Approximate values: calculated results with some random noise added.

Question: For a C–W defect pair (C_{O}–W_{Hf}) in baddeleyite-type hafnium(IV) oxide (remark: C_O–W_Hf can rearrange into a lower defect), what is the minimum energy found with respect to the nearest pair for charge 0 and defect–defect distance 3.73 Å in approximate DFT (r2SCAN)? Answer: 3.80 eV.
For a B–F defect pair (B_{Ga}–F_{N}) in hexagonal gallium mononitride, approximate DFT (r2SCAN) gives the minimum energy found with respect to the nearest pair for charge +2 and defect–defect distance 3.73 Å as about 1.00 eV.
Approximate DFT (r2SCAN) puts the minimum energy found with respect to the nearest pair for charge -1 and defect–defect distance 3.79 Å for a F–vacancy defect pair (F_{O}–V_{Zn}) in wurtzite zinc monoxide (P63mc, No. 186) at 0.87 eV.
For a N–vacancy defect pair (N_{O}–V_{Sc}) in cubic scandium sesquioxide, the approximate DFT (r2SCAN) minimum energy found with respect to the nearest pair for charge -4 and defect–defect distance 4.41 Å is -0.7 eV.
The approximate DFT (r2SCAN) prediction for the minimum energy found with respect to the nearest pair for charge -3 and defect–defect distance 4.36 Å of F on O's site next to a vacancy of Si in ZrSiO4 (I41/amd) (remark: F_O–v_Si can rearrange into a lower defect) is 2.3 eV.
Evaluating the minimum energy found with respect to the nearest pair for charge -2 and defect–defect distance 3.85 Å for a B–In defect pair (B_{Si}–In_{Si}) in diamond cubic elemental silicon with approximate DFT (r2SCAN) gives 0.03 eV.
As for a Ge–Mg defect pair (Ge_{C}–Mg_{C}) in carbon (Fd-3m, No. 227), the minimum energy found with respect to the nearest pair for charge -2 and defect–defect distance 2.52 Å with approximate DFT (r2SCAN) comes out at -1.98 eV.
If you need the minimum energy found with respect to the nearest pair for charge 0 and defect–defect distance 4.98 Å for a F–La defect pair (F_{O}–La_{Hf}) in monoclinic hafnium(IV) oxide, approximate DFT (r2SCAN) gives about 0.37 eV.
For a F–Sb defect pair (F_{O}–Sb_{Ge}) in rutile germanium(IV) oxide, the minimum energy found with respect to the nearest pair for charge +2 and defect–defect distance 4.41 Å at the approximate DFT (r2SCAN) level of theory is about -0.6 eV.
Result for a C–P defect pair (C_{N}–P_{N}) in wurtzite gallium mononitride, approximate DFT (r2SCAN) level, minimum energy found with respect to the nearest pair for charge -1 and defect–defect distance 4.5 Å: about -0.01 eV.
Approximate DFT (r2SCAN) puts the minimum energy found with respect to the nearest pair for charge -1 and defect–defect distance 4.98 Å for a Ba–F defect pair (Ba_{Hf}–F_{O}) in baddeleyite-type hafnium(IV) oxide at about 0.92 eV.
Using approximate DFT (r2SCAN), we find that the minimum energy found with respect to the nearest pair for charge +2 and defect–defect distance 4.17 Å for a Si–Si defect pair (Si_{Al}–Si_{Al}) in θ-aluminum(III) oxide is 0.0 eV.
Going by approximate DFT (r2SCAN), the minimum energy found with respect to the nearest pair for charge +1 and defect–defect distance 4.52 Å for Ge on Si's site next to N on Si's site in diamond cubic Si (Fd-3m) should be 0.20 eV.
Note on Ga on Zr's site next to a vacancy of O in monoclinic ZrO2 (P21/c): minimum energy found with respect to the nearest pair for charge +1 and defect–defect distance 3.96 Å with approximate DFT (r2SCAN) is about 0.7 eV.
